Estimates, from a fitted model

# ML-estimated bulk modulus [GPa]; ML-estimated volume per atom V₀ [Å³]; ML-estimated enthalpy of formation [eV/atom]
HoCu4Ag intermetallic = 115 14.97 -0.22
PPd = 136 15.45 -0.49
Li4SnO3 (lithium tin oxide) = 51 11.58 -1.93
CeAl8C7 = 157 11.95 -0.38
germanium(II) oxide = 39.6 15.04 -1.41
Ir0.94Co0.06O2 = 295 10.61 -0.87
HoRhGe3 (holmium rhodium germanide) = 107 18.31 -0.71
Al3C (aluminum carbide) = 116 13.40 -0.13
MnNiSn intermetallic = 90 17.33 -0.22
NaP(SiO3)2 = 58 12.41 -2.78
CuSnO4 = 145 11.06 -1.16
Hf0.9In0.1 intermetallic = 108 22.2 -0.16
ZrB = 175 13.51 -0.84
PrGeRh = 103 20.5 -0.95
thallium(I) triiodide = 10.3 41.3 -0.34
FeCaSbF = 65 18.57 -1.77